Surrogate-model predictions

Within estimated HSE06, the silver–strontium complex (Ag_Hf–Sr_Hf) in baddeleyite-type HfO₂ (remark: shallow levels aren't counted) is found to have a (-3/-2) defect level above the top of the valence band of 1.69 eV. Within ML-estimated HSE06, the chlorine–nitrogen complex (Cl_C–N_C) in 4H-SiC is found to have an E_bind (neutral defects, energy cost of separating the pair) of 1.12 eV.